These calculated values have been blurred a little, so none is exact.

Applied to cubic Co2MnSi(110) deposited on cubic SiC2N4(110) (remark: this method failed a lab check: work of separation), approximate r2SCAN+rVV10 gives the separation work as 0.14 J/m².
Estimated E(2+/+) - E_VBM for La on Zr's site next to Sr on Hf's site in HfZrO4 (Pc, an ordered alloy) (remark: the host may rearrange around La_Zr–Sr_Hf(+2); the host may rearrange around La_Zr–Sr_Hf(+1)) (approximate DFT-HSE06): 0.62 eV.
The value we adopt for the approximate DFT-HSE06 Eb for (K(Sn)–Na(Sn))^{2-} formed from K(Sn)^{-} + Na(Sn)^{-} (positive if bound) of K on Sn's site next to Na on Sn's site in alpha-SnO (P4/nmm) is -0.25 eV.
In the approximate r2SCAN (VASP, relaxed, k points: 4) description of B_Ge in the film at the a-Ti0.50Ge0.50/Ge interface (sample 3, site 5, neighbors: 5 Ti, 3 Ge), the dopant segregation energy referenced to the bulk is about 0.28 eV.
System: a monoclinic Ba2ZnO3(001)/rock-salt NiO(100) junction; functional: approximate r2SCAN+rVV10 with HSE06 band edges; valence-band offset (Ba2ZnO3 minus NiO): 0.1 eV.
System: F at the C position in 4H-SiC (P63mc, hexagonal); functional: approximate DFT-HSE06; E(3+/+) - E_VBM: about 0.88 eV.
Using approximate PBE0, we find that the E(−/4−) - E_VBM for Ta on Hf's site next to Y on Hf's site in HfZrO4 (Pc, an ordered alloy) (remark: some electrons of Ta_Hf–Y_Hf(-4) may be the host's own) is about 5.48 eV.
The separation work that approximate r2SCAN+rVV10 assigns to orthorhombic SrZrO3(010) deposited on cubic SiGe(110) is 0.8 J/m².
Note on B in place of Al or Ga at the interface of Al0.5Ga0.5As on GaAs(001) (0.78×10¹⁴ per cm²): E_seg (relative to bulk GaAs) with approximate DFT-r2SCAN is about -0.01 eV.
In the case of a WSTe/MoSe2 van der Waals heterostructure (remark: this method failed a lab check: barrier for holes), the valence-band offset (MoSe2 minus WSTe) from approximate r2SCAN+rVV10 with HSE06 band edges is -1.00 eV.
What does approximate DFT-r2SCAN give for the activation energy for diffusion of diffusion of the Cu(Nb)-V(Nb) complex in bcc Nb (Im-3m, cubic)? 3.7 eV.
Note on N on the B site complexed with Mg at the B position in hexagonal BN: E(+/0) - E_VBM with approximate DFT-r2SCAN is 1.29 eV.
If you need the segregation energy at the most favorable site for copper containing dissolved chromium at 800 kelvin, approximate DFT-r2SCAN gives -0.33 eV.
Property: Eb for n-type limit, EF = Ec (positive if bound); system: an O vacancy complexed with Sr at the Zr position in monoclinic ZrO2 (P21/c, monoclinic); approximate DFT-HSE06 value: about 0.31 eV.
Approximate DFT-HSE06 | diffusion of the S(O)-V(O) complex in bixbyite Y2O3 (Ia-3, cubic, +2 charge state) | migration barrier in all three dimensions | 2.6 eV
Next is S_Si in the film at the a-Ti0.50Si0.50/Si interface (sample 8, site 13, neighbors: 6 Ti, 1 Si), where approximate HSE06 + spin-orbit coupling puts the dopant segregation energy referenced to the bulk at -2.89 eV.
If approximate r2SCAN (Ansatz, unrelaxed) is used for the phosphorus dopant replacing silicon at site 1 of atomic plane 5 (coordinated by 4 Si) at the interface between silicon and amorphous Co0.50Si0.50, sample 1, the resulting electron barrier height shift is -0.98 eV.
For vanadium at the Si position complexed with Be at the Si position in 4H-SiC, the Eb for (Be(Si)–vanadium(Si))^{0} formed from Be(Si)^{-} + vanadium(Si)^{+} (positive if bound) at the approximate DFT-r2SCAN level of theory is 0.6 eV.
